# Values estimated by a neural network for possibly hypothetical materials (not calculations)

Within ML-r2SCAN+SOC, ammonium carbamodithioate [Pca21, no. 29] is found to have a r2SCAN gap with the coupling of 2.94 eV.